Approximate values: calculated results with some random noise added.

When interstitial Na at the Si/Si0.75Ge0.25(001) interface (incorporated dose: 1.66x10^14 at/cm2) (remark: the alloy is an ordered stand-in) is treated with approximate HSE06, the segregation energy from bulk Si is about -0.2 eV.
Entry for substitutional Sb on Ge or Si sites at the Ge/Si0.25Ge0.75(001) interface (incorporated dose: 0.79x10^14 at/cm2) (remark: the alloy is an ordered stand-in): approximate r2SCAN bulk-to-interface segregation energy ΔE_seg (Si0.25Ge0.75 bulk reference) = 0.0 eV.
In the case of H_i at the In0.25Ga0.75N/GaN(0001) heterointerface (incorporated dose: 0.95x10^14 at/cm2), the bulk-to-interface segregation energy ΔE_seg (GaN bulk reference) from approximate r2SCAN is -0.6 eV.
We report the approximate HSE06 segregation energy from bulk Ge for substitutional C on Ge or Si sites at the Ge/Si0.25Ge0.75(001) interface (incorporated dose: 1.59x10^14 at/cm2) (remark: the alloy is an ordered stand-in) as -0.1 eV.
If approximate HSE06 is used for H as an interstitial at the interface of Si on Si0.75Ge0.25(001) (1.66×10¹⁴ per cm²) (remark: the alloy is an ordered stand-in), the resulting segregation energy from bulk Si is 0.0 eV.
With the approximate r2SCAN functional, the bulk-to-interface segregation energy ΔE_seg (Si0.75Ge0.25 bulk reference) for interstitial Li at the Si/Si0.75Ge0.25(001) interface (incorporated dose: 0.83x10^14 at/cm2) (remark: the alloy is an ordered stand-in) works out to 0.0 eV.
For Cd incorporated on Al or Ga sites at the AlAs/GaAs(001) heterojunction interface (incorporated dose: 1.56x10^14 at/cm2), approximate HSE06 gives the bulk-to-interface segregation energy ΔE_seg (AlAs bulk reference) as -0.06 eV.
Estimated bulk-to-interface segregation energy ΔE_seg (Si0.5Ge0.5 bulk reference) for Te substituting for Ge or Si at the interface between Si0.5Ge0.5 and the Ge(001) substrate (incorporated dose: 1.55x10^14 at/cm2) (remark: the alloy is an ordered stand-in) (approximate r2SCAN): 0.05 eV.
For the bulk-to-interface segregation energy ΔE_seg (Si0.5Ge0.5 bulk reference) of H as an interstitial at the interface of Si0.5Ge0.5 on Si(001) (1.69×10¹⁴ per cm²) (remark: the alloy is an ordered stand-in), approximate HSE06 yields -0.1 eV.
This section concerns Si0.5Ge0.5 on (110) Si with Zn substitution for either Ge or Si at the interface (incorporated dose: 0.6x10^14 at/cm2) (remark: the alloy is an ordered stand-in), whose segregation energy from bulk Si in approximate r2SCAN is about -0.5 eV.
The approximate HSE06 data give the segregation energy from bulk Ge for C substituting for Ge or Si at the interface between Si0.5Ge0.5 and the Ge(001) substrate (incorporated dose: 1.55x10^14 at/cm2) (remark: the alloy is an ordered stand-in) as -0.23 eV.
For reference, the approximate r2SCAN bulk-to-interface segregation energy ΔE_seg (Si0.5Ge0.5 bulk reference) for Tl in place of Ge or Si at the interface of Si0.5Ge0.5 on Si(111) (0.65×10¹⁴ per cm²) (remark: the alloy is an ordered stand-in) is -0.03 eV.
